{"compound": "MgSiCO5", "space_group": "Pmmn", "system": "(210) face, from the bulk band edges", "method": "ML-DFT-HSE06", "IP [eV]": 8.79}
{"compound": "Ga3Ti/a-HfO2", "method": "ML-DFT-r2SCAN", "remark": "a learned potential made the glass; this method failed a lab check", "gate electrode EWF [eV]": 3.88}
{"compound": "CsTlTe", "space_group": "P21/m", "system": "Tl and Te on each other's sites, charge: 0", "method": "ML-r²SCAN+rVV10", "ΔE for site exchange of a nearby atom pair [eV]": 1.99}
{"compound": "MgHg2CdTe4", "space_group": "I-42m", "system": "nitrogen atom occupying a tellurium lattice site (NTe), in the growth regime where the defect forms most readily", "method": "ML-r²SCAN+rVV10 with HSE06 band edges", "remark": "further charges may be stable", "formation energy with the Fermi level at midgap [eV]": 3.49}
{"compound": "amorphous Si54Ti34Y12 oxide", "method": "ML-r²SCAN with HSE06's shift", "remark": "a learned potential made the glass; this method failed a lab check", "estimated Tauc optical gap [eV]": 4.57}
{"compound": "Sr2CaZn2Sn2(PO4)4", "space_group": "P1", "method": "ML-DFT-r2SCAN", "effective hole mass [m0]": 2.87}
{"compound": "Na8Pu8Se8S7O", "space_group": "R3m", "system": "interstitial Pt", "method": "ML-DFT-HSE06", "remark": "further charges may be stable", "(+1/0) donor level above the valence band [eV]": 0.51}
{"compound": "TlGa11As12", "space_group": "P3m1", "method": "ML-DFT-r2SCAN", "εs": 14.8}
{"compound": "HoCu3Tc4O12", "space_group": "Im-3", "method": "ML-r²SCAN+U", "K0 [GPa]": 235}
{"compound": "melt-quenched amorphous Mo0.51B0.37Si0.12", "method": "ML-DFT-r2SCAN", "remark": "a learned potential made the glass", "gravimetric density [g/cm^3]": 7.88}
{"compound": "TiSe2/ML antimonene", "method": "ML-r²SCAN+rVV10", "work of adhesion W_adh for rigid separation [J/m^2]": 0.26}
{"compound": "Mo4PdInN2", "space_group": "P2/m", "system": "(001) surface", "method": "ML-DFT-r2SCAN", "work function Φ [eV]": 4.39}